Surrogate-model predictions

[ML-estimated r2SCAN+rVV10] YNi2(111) on a V2GaC(0001) substrate: work of separation = 3.6 J/m²
[ML-estimated r2SCAN+rVV10] WSi2(001) on an AlB2(10-11) substrate: work of separation = 2.5 J/m²
[ML-estimated r2SCAN+rVV10] CuRhO2(01-12) on an AlInAs2(100) [zincblende (110)] substrate: work of separation = 2 J/m²
[ML-estimated r2SCAN+rVV10] AgCd2GaS4(100) on a KLuS2(0001) substrate: work of separation = 0.4 J/m²
[ML-estimated r2SCAN+rVV10] VH2(111) on an Al4C3(0001) substrate (remark: this method failed a lab check: work of separation): work of separation = 0.9 J/m²
[ML-estimated r2SCAN+rVV10] PtGe(001) on a GaP(100) substrate (remark: this method failed a lab check: work of separation): work of separation = 1.5 J/m²
[ML-estimated r2SCAN+rVV10] P63/mmc Ti2GaN(0001) on Cmce Ba5Sb4(201) (remark: this method failed a lab check: work of separation): work of separation = 2 J/m²
[ML-estimated r2SCAN+rVV10] interface between In(101) and N-terminated δ-MoN-type MoN(11−20) (remark: this method has passed no lab check, and failed one on pairs that react): work of separation = 0.9 J/m²
[ML-estimated r2SCAN+rVV10] Sc3InN(110) on a Nb3Au(110) substrate: work of separation = 3 J/m²
[ML-estimated r2SCAN+rVV10] Fe3Al2Si4(010) on a NbP(001) substrate: work of separation = 3.7 J/m²
[ML-estimated r2SCAN+rVV10] TaC(100) on an ErSb(100) substrate: work of separation = 1.3 J/m²
[ML-estimated r2SCAN+rVV10] Cu2ZnGeS4(110) on an Y3TaO7(100) substrate: work of separation = 0.8 J/m²
[ML-estimated r2SCAN+rVV10] Pm-3m Pd3Sn(100) on P21/m HfTe3(001): work of separation = 1.8 J/m²
[ML-estimated r2SCAN+rVV10] GaAs(110) on a BaMg2As2(0001) substrate: work of separation = 0.7 J/m²
[ML-estimated r2SCAN+rVV10] F-43m CdS(110) on Fm-3m PbTe(110): work of separation = 0.4 J/m²
[ML-estimated r2SCAN+rVV10] P63mc MoN(10-10) on Pm-3m ThRh3(100): work of separation = 4.3 J/m²
[ML-estimated r2SCAN+rVV10] VTc(100) on a SrHg(100) substrate: work of separation = 2.4 J/m²
[ML-estimated r2SCAN+rVV10] TiRu(110) on a Ti4O5(100) substrate: work of separation = 3.2 J/m²
[ML-estimated r2SCAN+rVV10] P6/mmm TaB2(10-12) on R-3m CaGa2As2(11-20) (remark: this method failed a lab check: work of separation): work of separation = 2.3 J/m²
[ML-estimated r2SCAN+rVV10] Pd3B(010) on a HfMo2(111) substrate: work of separation = 5.1 J/m²
[ML-estimated r2SCAN+rVV10] Pt(110) on a Cs2S3(110) substrate (remark: this method failed a lab check: work of separation): work of separation = 1.1 J/m²
[ML-estimated r2SCAN+rVV10] Sc2O2S(0001) on a Pb3O4(110) substrate: work of separation = 0.5 J/m²
[ML-estimated r2SCAN+rVV10] Sr2Nb5O9(001) on a ScNi2(100) substrate: work of separation = 2.7 J/m²
[ML-estimated r2SCAN+rVV10] Na(110) on a Ba2In2O5(100) substrate (remark: this method failed a lab check: work of separation): work of separation = 2.2 J/m²
[ML-estimated r2SCAN+rVV10] I4/mmm TiH2(112) on Fm-3m Ag(110): work of separation = 1.7 J/m²
[ML-estimated r2SCAN+rVV10] PrSF(001) on a La2TiO5(100) substrate: work of separation = 1.3 J/m²
[ML-estimated r2SCAN+rVV10] Pd(001) on TiC(001) (rock salt structure) (remark: this method has passed no lab check, and failed one on pairs that react): work of separation = 2.9 J/m²
[ML-estimated r2SCAN+rVV10] Na(110) on Si-ended RuSi(111) (caesium chloride structure) (remark: this method has passed no lab check, and failed one on pairs that react): work of separation = 1.6 J/m²
[ML-estimated r2SCAN+rVV10] LaSe(100) on a HfSiO4(110) substrate (remark: this method failed a lab check: work of separation): work of separation = 0.8 J/m²
[ML-estimated r2SCAN+rVV10] TiAl(110) on a cubic NbN(100) substrate: work of separation = 2.4 J/m²
[ML-estimated r2SCAN+rVV10] Rb2HgO2(001) on a NaN3(01-12) substrate: work of separation = 0.2 J/m²
[ML-estimated r2SCAN+rVV10] F-43m CdS(111)A on P63/mmc Li3P(0001): work of separation = 1.4 J/m²